# ML-estimated formation enthalpy of GeMnO5Pu: -2.59 eV/at.